Predictions of a model fitted to DFT for materials that may not exist (not first-principles results):

When GaN/Mg0.3125Zn0.6875O on ZnO(10−10) is calculated with ML-HSE06+SOC (remark: this method failed a lab check), the hole barrier from the first layer into the second is 0.3 eV. We ran ML-r2SCAN meta-GGA on a triclinic NaTiTaO$_{5}$(101) slab in P$\bar{1}$, triclinic and found that its surface energy is 0.9 J/m2. We ran ML-r2SCAN meta-GGA on triclinic La$_{15}$Mg$_{5}$Al$_{12}$Zn$_{2}$Ag$_{4}$ in P$\bar{1}$, triclinic and found that its formation energy is -0.4 eV/atom. We ran ML-HSE06 hybrid DFT on triclinic Ba$_{3}$Al$_{2}$P$_{4}$ in P1, triclinic and found that its electronic permittivity is 7.5.